Estimated by a model fitted to DFT

P-3m1 CaI2 (0001) grown on F-43m CdSe (111)A was studied in ML-predicted r2SCAN+rVV10, where its work of separation equals 0.2 J/m².
Within ML-predicted r2SCAN+rVV10, C2/c Pd5B2(201) on Fm-3m HfO2(110) (remark: this method failed a lab check: work of separation) is found to have a work of separation of 1.5 J/m².
Within ML-predicted r2SCAN+rVV10, F-43m GaSb (111)A grown on P6_3/mmc LaSeF (0001) is found to have a work of separation of 0.8 J/m².
Within ML-predicted r2SCAN+rVV10, R-3m Bi4Te3 (10-14) grown on F-43m AlSb (111)A is found to have a work of separation of 1.1 J/m².
C2/c Nb2O5 (100) grown on P6_3/mmc WS2 (0001) was studied in ML-predicted r2SCAN+rVV10, where its work of separation equals 0.4 J/m².
P2_1/c As2Se3 (010) grown on P4/nmm BaZrN2 (001) was studied in ML-predicted r2SCAN+rVV10, where its work of separation equals 0.6 J/m².
P4/nmm Bi2OS2 (001) grown on P2_1/c ZnAs2 (100) was studied in ML-predicted r2SCAN+rVV10, where its work of separation equals 0.4 J/m².
Within ML-predicted r2SCAN+rVV10, Pnma ZrGe (001) grown on I4/mmm Ca4Bi2O (001) (remark: this method failed a lab check: work of separation) is found to have a work of separation of 1 J/m².